{"formula": "tetragonal Nb2AlC2", "sg": "I-4m2, no. 119", "xc": "ML-r²SCAN", "ΔE_f [eV per atom]": -0.4}